Estimates, from a fitted model

For each compound: ML-estimated volume per atom [Å³]; ML-estimated bulk modulus K [GPa]; ML-estimated melting point [K]; ML-estimated total thermal conductivity [W/(m K)]; ML-estimated hardness [gigapascals]
Yb4Ge2Se3O7, 15.05 117 1733 2.76 6.2
DyLi2BrO5 (P21), 12.40 66 1165 1.44 4.03
Mg3MnCuO6 (R-3c, #167), 9.90 150 1814 3.10 10.2
ZrFeTeI4F7, 24.2 18.1 674 0.86 2.05
Sr5B4O10F2, 13.40 81 1720 1.90 5.4
KNbTe3Pt, 28.0 34.3 1181 0.80 1.75
ZrAu, 19.63 141 1896 36.9 2.97
InH6SeBr3O2, 17.33 13.6 492 1.00 0.83
CsBeH3 (P21/c, #14), 17.66 14.4 737 2.78 1.96
Y3Sb4Cu3, 21.7 80 1654 2.53 4.63
CaY3V4O12, 11.26 178 2246 3.42 13.3
H6MnIC6Cl2O, 14.95 12.2 574 1.91 1.65
YCd2AsS6, 22.8 46.3 1107 0.91 2.44
RbFeNiSb2O8, 14.34 78 1568 3.24 6.1
As0.8P0.2, 21.7 35.6 808 4.69 2.54
FeRuBi (P63/mmc, #194), 17.00 122 1246 6.6 3.52